Rough figures, taken from calculations and perturbed at random.

Estimated 3D migration barrier for Cl interstitial migration in corundum aluminum(III) oxide (1+ charge state) (approximate r2SCAN): about 1.37 eV.
The metastable (0/-) thermodynamic transition level below the conduction band edge for a substitutional F impurity at the O site next to a substitutional Ta impurity at the Hf site (FO–TaHf) in ordered Hf$_{0.5}$Zr$_{0.5}$O$_2$ (Pc, alloy in an ordered configuration), according to approximate HSE06, is 0.0 eV.
If you need the electron barrier from KTa$_{0.5}$Sb$_{0.5}$O$_3$ into La$_{0.5}$Y$_{0.5}$Al$_{0.25}$In$_{0.75}$O$_3$ for KTa0.5Sb0.5O3/La0.5Y0.5Al0.25In0.75O3 on KTa0.5Sb0.5O3(001) (remark: this method failed a lab check: barrier for electrons), approximate dielectric-dependent hybrid + spin-orbit coupling gives about 0.60 eV.
We consider orthorhombic SrSi$_6$N$_8$(100) on TiO$_2$(100) (P4$_2$/mnm), for which the approximate r2SCAN+rVV10 with HSE06 band edges electron barrier from TiO$_2$ into SrSi$_6$N$_8$ is 2.88 eV.
The (2+/+) thermodynamic transition level above the valence band edge that approximate HSE06 assigns to a substitutional Mg atom next to a C self-interstitial (Mg$_{C}$–C$_{i}$) in cubic diamond (carbon) (remark: Mg_C–C_i(+2) has rearranged away from the named sites; Mg_C–C_i(+1) has rearranged away from the named sites) is 2.16 eV.
We consider As interstitial migration in garnet Y$_3$Al$_5$O$_{12}$ (3+ charge state), for which the approximate r2SCAN three-dimensional diffusion barrier (upper limit) is 1.60 eV.
Applied to a substitutional Mg impurity at the In site next to a substitutional Zn impurity at the In site (MgIn–ZnIn) in bixbyite diindium trioxide, approximate r2SCAN gives the pairing energy (> 0 is attractive) for Mg$_{In}^{×}$ + Zn$_{In}^{×}$ → (Mg$_{In}$–Zn$_{In}$)$^{×}$ as 0.30 eV.
The approximate r2SCAN result for the lowest energy found relative to the nearest-neighbour configuration for defects 4.26 Å apart in charge state +1 of a substitutional Al impurity at the Sn site next to a vacant O site (AlSn–VO) in rutile tin(IV) oxide (P4$_2$/mnm) is about 0.96 eV.
For Sn in place of Al or In at the interface of In0.5Al0.5As on InP(001) (1.43×10¹⁴ per cm²), approximate HSE06 gives the ΔE$_{seg}$ (InP bulk → interface) as about -0.12 eV.
For a system consisting of In$_{0.5}$Al$_{0.3125}$Ga$_{0.1875}$P/GaAs (substrate: GaAs(110)), the approximate HSE06 + spin-orbit coupling electron barrier from In$_{0.5}$Al$_{0.3125}$Ga$_{0.1875}$P into GaAs is -0.02 eV.
